Neural-network predictions for materials that may not exist (not simulated directly)

ZnTa4O9 in P2/c was studied in ML-HSE06, where its estimated band gap equals 0.94 eV.
PaRbCs₂Se₄ in P2/m was studied in ML-HSE06, where its estimated band gap equals 2.11 eV.
Within ML-HSE06, ZnPb₂F₈ in C2/m is found to have an estimated band gap of 2.75 eV.
MgAgCaF₆ in P4₂nm was studied in ML-HSE06, where its estimated band gap equals 2.49 eV.
Within ML-GW (G₀W₀@HSE06), Na5SnAs3 in P21/c is found to have an estimated band gap of 1.61 eV.
In₃AgAs₂Se₂ in P4̄m2 was studied in ML-GW (G₀W₀@r2SCAN), where its estimated band gap equals 0.40 eV.
Sr2PoWO6 in P21/c was studied in ML-HSE06, where its estimated band gap equals 1.11 eV.
Within ML-HSE06, WRhGaO₆ in P4₂nm is found to have an estimated band gap of 2.33 eV.
BaMgCdSb2 in Pnma was studied in ML-DD-r2SCANH with spin-orbit coupling, where its estimated band gap equals 0.78 eV.
Ba3Ca3Cr2Ru2Au4 in Pnma was studied in ML-HSE06, where its estimated band gap equals 0.00 eV.
W17Se2 in P-4m2 was studied in ML-HSE06, where its estimated band gap equals 0.00 eV.
Within ML-HSE06, Ge₃PtF₂₄ in R3̄ is found to have an estimated band gap of 3.05 eV.
Mg₃Ba₃Ge₂S₁₀ in R3̄m was studied in ML-DD-r2SCANH with spin-orbit coupling, where its estimated band gap equals 3.47 eV.
Within ML-HSE06, Li2AlGaSi2 in C2/m is found to have an estimated band gap of 0.06 eV.
spinel ZnY₂S₄ was studied in ML-HSE06, where its estimated band gap equals 1.55 eV.
Within ML-HSE06, C12H8O4S in Cmmm is found to have an estimated band gap of 3.28 eV.
Within ML-HSE06, SnMgCuLiS₄ in R32 is found to have an estimated band gap of 2.02 eV.
Ag₇RbBr₁₂ in Im3̄ was studied in ML-HSE06, where its estimated band gap equals 0.00 eV.
TiGaInO₅ in Pnma was studied in ML-HSE06, where its estimated band gap equals 4.35 eV.
Sr2Pb2LuCu3O8 in P4/mmm was studied in ML-HSE06, where its estimated band gap equals 2.07 eV.
Within ML-HSE06, lanthanum yttrium oxide in C2 is found to have an estimated band gap of 5.15 eV.
MgDy₂S₄ in Cmc2₁ was studied in ML-HSE06 (remark: 4f levels left out), where its estimated band gap equals 2.10 eV.
C5H8O5N2 in P-1 was studied in ML-HSE06, where its estimated band gap equals 4.74 eV.
Within ML-HSE06 with spin-orbit coupling, CaLi₂P₂ in I4/mmm is found to have an estimated band gap of 0.37 eV.